Surrogate-model predictions

Formula & Symmetry & Case & Method & Result \\
\hline
HfO2 & Pca21 & As on O's site next to interstitial Ni & ML-HSE & binding energy (positive if they attract) (As_O(+3) + Ni_i(+2) → As_O–Ni_i(+5)) -0.26 eV \\
monoclinic gallium(III) oxide & - & defect pair of a substitutional Te impurity at the O site and a substitutional Zn impurity at the Ga site & estimated HSE & binding energy (positive if they attract) (Te_O(0) + Zn_Ga(-1) → Te_O–Zn_Ga(-1)) 0.32 eV \\
gallium(III) nitride (GaN) & - & defect pair of a substitutional As impurity at the N site and a Co interstitial defect & surrogate HSE & binding energy (positive if they attract) (As_N(0) + Co_i(+1) → As_N–Co_i(+1)) 0.22 eV \\
aluminum nitride (AlN) & - & defect pair of a substitutional Mg impurity at the Al site and a substitutional Re impurity at the Al site & estimated HSE & binding energy (positive if they attract) (Mg_Al(0) + Re_Al(+2) → Mg_Al–Re_Al(+2)) 1.14 eV \\
cadmium telluride (CdTe) & - & defect pair of a substitutional B impurity at the Cd site and a substitutional Si impurity at the Te site & ML-predicted HSE & binding energy (positive if they attract) (Fermi level at the valence band's top) 0.23 eV \\
silicon (Si) & - & defect pair of substitutional Sb and substitutional vanadium & estimated HSE & binding energy (positive if they attract) (between neutral defects) 0.94 eV \\
cubic diamond (carbon) & - & defect pair of substitutional B and substitutional vanadium & ML-predicted HSE & binding energy (positive if they attract) (Fermi level at the valence band's top) 1.79 eV \\
calcium fluoride (CaF$_{2}$) & Fm$\bar{3}$m & defect pair of a substitutional N impurity at the F site and a Cu interstitial defect & surrogate HSE & binding energy (positive if they attract) (N_F(+1) + Cu_i(+2) → N_F–Cu_i(+3)) -0.26 eV \\